La2Pd4TcAl3 [P-4m2] was studied in ML-r2SCAN, where its reflectance (633 nm) equals 60.4 %.

Pt$_2$SnY$_6$ [No. 71] was studied in ML-r2SCAN, where its reflectance (633 nm) equals 52.0 %.

Ba2Al5In12Fe [P-62m] was studied in ML-r2SCAN, where its reflectance (633 nm) equals 70.3 %.

Within ML-r2SCAN, ZrCu$_3$Ba$_4$ [No. 25] is found to have a reflectance (633 nm) of 54.3 %.

Within ML-r2SCAN, Co$_4$Ag$_2$Y$_3$ [No. 12] is found to have a reflectance (633 nm) of 55.1 %.

AlY$_2$SbC [No. 123] was studied in ML-r2SCAN, where its reflectance (633 nm) equals 47.6 %.

Ba2Ge6ZnAs [C2/m] was studied in ML-r2SCAN, where its reflectance (633 nm) equals 50.2 %.

PdB2 [Fm-3m] was studied in ML-r2SCAN, where its reflectance (633 nm) equals 65.0 %.

Within ML-r2SCAN, Co$_{12}$Fe$_4$Ga$_4$InMn$_3$ [No. 160] is found to have a reflectance (633 nm) of 55.1 %.

Mg$_2$La [No. 227] was studied in ML-r2SCAN, where its reflectance (633 nm) equals 68.2 %.

Within ML-r2SCAN, Mg3TlCuPd3 [Imm2] is found to have a reflectance (633 nm) of 69.3 %.

ZrIn$_3$Sc$_3$Se$_8$ [No. 166] was studied in ML-r2SCAN+rVV10, where its reflectance (633 nm) equals 35.2 %.

Within ML-r2SCAN, Ag$_3$PdLa$_2$ [No. 194] is found to have a reflectance (633 nm) of 59.6 %.

InCr$_2$Pd$_8$ [No. 12] was studied in ML-r2SCAN, where its reflectance (633 nm) equals 63.6 %.

Within ML-r2SCAN, Ag$_2$PdCa$_2$ [No. 38] is found to have a reflectance (633 nm) of 62.9 %.

Within ML-r2SCAN, Sc3IrC2Pd3 [P-62m] is found to have a reflectance (633 nm) of 46.1 %.

Within ML-r2SCAN, Ru$_6$Zr$_5$Ca [No. 71] is found to have a reflectance (633 nm) of 52.3 %.

Within ML-r2SCAN, Y$_2$Al$_2$Co$_3$Si$_2$Ru [No. 36] is found to have a reflectance (633 nm) of 51.3 %.

Within ML-r2SCAN, Ni$_2$RaAs$_2$ [No. 139] is found to have a reflectance (633 nm) of 40.3 %.

Within ML-r2SCAN, Sc$_2$Ho$_2$Ge [No. 65] is found to have a reflectance (633 nm) of 48.9 %.

Within ML-r2SCAN, AgNi$_4$La$_2$Ge$_3$ [No. 115] is found to have a reflectance (633 nm) of 52.9 %.

Al$_6$Li$_6$Ca [No. 71] was studied in ML-r2SCAN, where its reflectance (633 nm) equals 60.1 %.

NbHf$_4$N$_5$ [No. 166] was studied in ML-r2SCAN, where its reflectance (633 nm) equals 89.6 %.

NiCr2Si [P42/mmc] was studied in ML-r2SCAN, where its reflectance (633 nm) equals 57.0 %.